A fitted model's guesses for real and hypothetical materials.

Formula  Space group  Theory  max. plasma freq. [eV]
MnMgGe2  I41/amd  ML-r2SCAN meta-GGA  4.17
SrCa2Pb2Pt7  R-3m  ML-r2SCAN meta-GGA  3.88
HfY5  Cm  ML-r2SCAN meta-GGA  2.61
Fe2CoSb8Au  I422  ML-r2SCAN meta-GGA  2.26
Rh5SnP  I-4m2  ML-r2SCAN meta-GGA  4.10
LaAu11Zn  P2_1/m  ML-r2SCAN meta-GGA  4.82
LaYCo4P4  P4/mmm  ML-r2SCAN meta-GGA  4.25
NaSc8GeSe2S6  P2/m  ML-r2SCAN meta-GGA  4.10
Sc6Sn2P  P-62m  ML-r2SCAN meta-GGA  2.95
Au3GaGe  Pmmn  ML-r2SCAN meta-GGA  6.43
Ni3PdSe2S2  Cmm2  ML-r2SCAN meta-GGA  3.09
Ba8AgPt3  R-3m  ML-r2SCAN+rVV10  2.51